Properties predicted by machine learning:

ML-r²SCANh gives Ac4La2Y2LuN9 [C2/c] a ΔH$_{f}$ of -1.55 eV/atom.